ML-r2SCAN+rVV10 with HSE06 band edges gives CuAu(101) on WO3(−101) (monoclinic tungsten trioxide structure) an electron barrier of 0.06 eV. ML-r²SCAN gives Cs2Ca2TeO6 (I-4) a predicted band gap of 3.34 eV.